Neural-network predictions for materials that may not exist (not calculations)

Within ML-r²SCAN, Zr$_{3}$O$_{2}$ [P321] is found to have an estimated band gap of 0.00 eV.
Within ML-r²SCAN, GaBi$_{3}$PtAu [P$\bar{4}$m2] is found to have an estimated band gap of 0.00 eV.
Within ML-r²SCAN, Au$_{3}$Ga$_{2}$Bi$_{2}$ [C2/m] is found to have an estimated band gap of 0.00 eV.
IrMg [Pmmn] was studied in ML-r²SCAN, where its estimated band gap equals 0.00 eV.
GaGe$_{3}$Sb [Imma] was studied in ML-r2SCAN+rVV10, where its estimated band gap equals 0.00 eV.
Sc$_{4}$Tl$_{12}$GeAs$_{3}$P [Pm] was studied in ML-r2SCAN+rVV10, where its estimated band gap equals 0.00 eV.
Within ML-r²SCAN, La$_{2}$Be$_{2}$VSi [Pnnm] is found to have an estimated band gap of 0.00 eV.
Ta$_{2}$Sb$_{2}$Cl$_{13}$F$_{7}$ [P1] was studied in ML-r²SCAN, where its estimated band gap equals 2.77 eV.